Rh(111)–ζ-Fe2N-structured Mo2C(101) interface
functional: ML-r²SCAN+rVV10
remark: this method failed a lab check
work of separation: 4.5 J m-2

Mg(0001)–Si-terminated W5Si3-structured Mo5Si3(110) interface
functional: ML-r²SCAN+rVV10
remark: this method failed a lab check
work of separation: 1.9 J m-2

Pt(001)–rock salt-structured ZrC(001) interface
functional: ML-r²SCAN+rVV10
remark: this method failed a lab check
work of separation: 3.7 J m-2

Ir(111) on KBr(110) (rock salt structure)
functional: ML-r²SCAN+rVV10
remark: this method failed a lab check
work of separation: 0.6 J m-2

Co(0001)–anti-CdI2-structured Ta2C(0001) interface
functional: ML-r²SCAN+rVV10
remark: this method failed a lab check
work of separation: 5.4 J m-2

Al3Sc(111)–β-YF3-structured YF3(010) interface
functional: ML-r²SCAN+rVV10
remark: this method failed a lab check
work of separation: 0.4 J m-2

Pt(111)–B-terminated aluminium diboride-structured VB2(0001) interface
functional: ML-r²SCAN+rVV10
remark: this method failed a lab check
work of separation: 3.8 J m-2

Bi(0001)–MnP-structured NiSi(111) interface
functional: ML-r²SCAN+rVV10
remark: this method failed a lab check
work of separation: 1.0 J m-2

Pd(001) on HfO2(111) (baddeleyite structure)
functional: ML-r²SCAN+rVV10
remark: this method failed a lab check
work of separation: 1.3 J m-2

Ce(001)–α-MoB-structured WB(112) interface
functional: ML-r²SCAN+rVV10
remark: this method failed a lab check
work of separation: 3.4 J m-2

Sn(100)–rutile-structured SnO2(110) interface
functional: ML-r²SCAN+rVV10
remark: this method failed a lab check
work of separation: 1.2 J m-2

Li(110)–C-terminated ζ-Fe2N-structured W2C(110) interface
functional: ML-r²SCAN+rVV10
remark: this method failed a lab check
work of separation: 2.5 J m-2

Cd(0001)–monazite-structured LaPO4(001) interface
functional: ML-r²SCAN+rVV10
remark: this method failed a lab check
work of separation: 0.4 J m-2

CuAu(101)–La-terminated X1 oxyorthosilicate-structured La2SiO5(010) interface
functional: ML-r²SCAN+rVV10
remark: this method failed a lab check
work of separation: 0.8 J m-2

Sn(100)–Si3N4(0001) (α-silicon nitride type) interface
functional: ML-r²SCAN+rVV10
remark: this method failed a lab check
work of separation: 0.9 J m-2

Cu(111) on HfSi2(111) (C49 structure)
functional: ML-r²SCAN+rVV10
remark: this method failed a lab check
work of separation: 2.8 J m-2

Mg(0001)–ilmenite-structured MgTiO3(0001) interface
functional: ML-r²SCAN+rVV10
remark: this method failed a lab check
work of separation: 1.1 J m-2

Al(001)–rock salt-structured CaO(001) interface
functional: ML-r²SCAN+rVV10
remark: this method failed a lab check
work of separation: 0.9 J m-2

Cr(110) on LaScO3(100) (orthorhombic perovskite structure)
functional: ML-r²SCAN+rVV10
remark: this method failed a lab check
work of separation: 2.1 J m-2

Cd(0001)–rhombohedral MoB2-structured MoB2(10−14) interface
functional: ML-r²SCAN+rVV10
remark: this method failed a lab check
work of separation: 1.8 J m-2

Ag(001) on NiSi(011) (MnP structure)
functional: ML-r²SCAN+rVV10
remark: this method failed a lab check
work of separation: 2.2 J m-2

Cu(001)–β-NaFeO2-structured LiGaO2(100) interface
functional: ML-r²SCAN+rVV10
remark: this method failed a lab check
work of separation: 1.7 J m-2

Cu(111) on B-ended AlB2(0001) (aluminium diboride structure)
functional: ML-r²SCAN+rVV10
remark: this method failed a lab check
work of separation: 3.3 J m-2

Sb(0001)–Ca-terminated orthorhombic perovskite-structured CaZrO3(010) interface
functional: ML-r²SCAN+rVV10
remark: this method failed a lab check
work of separation: 0.4 J m-2

TiN(001)–wolframite-structured MgWO4(010) interface
functional: ML-r²SCAN+rVV10
remark: this method failed a lab check
work of separation: 0.8 J m-2

Ir(111)–B-terminated CuAl2-structured Ta2B(001) interface
functional: ML-r²SCAN+rVV10
remark: this method failed a lab check
work of separation: 5.4 J m-2

Pb(001)–rock salt-structured TiN(001) interface
functional: ML-r²SCAN+rVV10
remark: this method failed a lab check
work of separation: 0.8 J m-2

Re(0001)–Nb-terminated 211 MAX-structured Nb2AlC(0001) interface
functional: ML-r²SCAN+rVV10
remark: this method failed a lab check
work of separation: 5.6 J m-2

Pt(001) on C-ended Ti3AlC(111) (antiperovskite structure)
functional: ML-r²SCAN+rVV10
remark: this method failed a lab check
work of separation: 5.5 J m-2

Rh(001)–rock salt-structured ScN(001) interface
functional: ML-r²SCAN+rVV10
remark: this method failed a lab check
work of separation: 2.4 J m-2

CuZn(110)–Ti-terminated aluminium diboride-structured TiB2(0001) interface
functional: ML-r²SCAN+rVV10
remark: this method failed a lab check
work of separation: 4.2 J m-2